Machine-learning estimates, not calculations

Q: What does surrogate r2SCAN+rVV10 give for the face-centered cubic platinum(110)/CrSi2-type tantalum digermanide (10-10) interface?
A: The work of separation is 4.52 J/m².

Q: What does surrogate r2SCAN+rVV10 give for the hexagonal niobium diboride (0001)/full-Heusler Co2FeAl(111) interface?
A: The work of separation is 5.3 J/m².

Task: estimate the surrogate r2SCAN+rVV10 result for the orthorhombic Ir2Si(100)/rhombohedral LiPb(11-20) interface.
Answer: work of separation 2.78 J/m²

Q: What does surrogate r2SCAN+rVV10 give for the cubic iron(110)/rhombohedral RbHoSe2(10-14) interface (remark: this method failed a lab check: work of separation)?
A: The work of separation is 1.3 J/m².

Q: What does surrogate r2SCAN+rVV10 give for the hexagonal titanium diboride (0001)/tetragonal copper gallium diselenide (110) interface (remark: this method failed a lab check: work of separation)?
A: The work of separation is 3.15 J/m².

Task: estimate the surrogate r2SCAN+rVV10 result for the hexagonal Mo2GaC(0001)/face-centered cubic rhodium(110) interface.
Answer: work of separation 5.57 J/m²

Task: estimate the surrogate r2SCAN+rVV10 result for the α-Co2Si(100)/rhombohedral strontium cyanamide (11-20) interface (remark: this method failed a lab check: work of separation).
Answer: work of separation 1.35 J/m²

Q: What does surrogate r2SCAN+rVV10 give for the cubic LaPt2(100)/tetragonal AlInP2(100) [zincblende (110)] interface (remark: this method failed a lab check: work of separation)?
A: The work of separation is 1.91 J/m².